Values estimated by a neural network:

Compound & Symmetry & Method & Remark & Result \\
\hline
β-Ga$_{2}$O$_{3}$ (001)–IrSn$_{2}$ interface & - & ML-r2SCAN with HSE06 band edges & this method failed a lab check & electron barrier 0.93 eV \\
O$_{4}$SbSc & P2/c & ML-r2SCAN, quasi-harmonic to first order & - & mean linear thermal expansion at 300 K by r2SCAN 4.2 10⁻⁶/K \\